Estimates from a network trained on simulations for real and hypothetical materials (not simulated directly)

Crystal & Method & Remark & ε$_{s}$ \\
\hline
glassy As$_{47}$S$_{36}$Sb$_{9}$P$_{8}$ & ML-r2SCAN & a learned potential made the glass & 14 \\
glassy Si$_{53}$Mo$_{47}$ (ρ = 2.742 g/cm³) & ML-r2SCAN & a learned potential made the glass & 18 \\
glassy HfO$_{2}$-Al$_{2}$O$_{3}$-ZrO$_{2}$ (molar ratio 78.4:17:4.7) & ML-r2SCAN & a learned potential made the glass & 17 \\
glassy Si$_{0.68}$B$_{0.2}$Al$_{0.12}$O$_{0.74}$N$_{0.74}$ & ML-r2SCAN & a learned potential made the glass & 6.1 \\
glassy Hf$_{0.6}$Al$_{0.4}$O$_{0.96}$N$_{0.56}$ & ML-r2SCAN & a learned potential made the glass & 18 \\
amorphous Zr58B24Sc18 oxide & ML-r2SCAN & a learned potential made the glass & 18 \\
glassy ZnO-In$_{2}$O$_{3}$-SnO$_{2}$-HfO$_{2}$ (molar ratio 71.7:8.7:12:7.6) & ML-r2SCAN & a learned potential made the glass & 15 \\
amorphous Si19Sr35S46 & ML-r2SCAN & a learned potential made the glass & 12 \\